Estimates from a network trained on simulations for materials that may not exist (not simulated directly).

Ti2Ga3 (P4/m) was studied in ML-r2SCAN, where its K0 equals 120 GPa.